Machine-learning estimates, not calculations

Within surrogate r²SCAN+rVV10, Pm-3m AuZn(100) on P63/mmc Er(10-11) is found to have a W_sep of 3.4 J m-2. Ti3Se4 (11-20) deposited on Ni3Si (100) was studied in surrogate r²SCAN+rVV10, where its W_sep equals 2.1 J m-2. Fdd2 Y3Ge5(010) on Fm-3m Ag(110) was studied in surrogate r²SCAN+rVV10, where its W_sep equals 1.7 J m-2. Pt(001) on Nb2C(01−11) (anti-CdI2 structure) was studied in surrogate r²SCAN+rVV10 (remark: this method has passed no lab check, and failed one on pairs that react), where its W_sep equals 4.9 J m-2.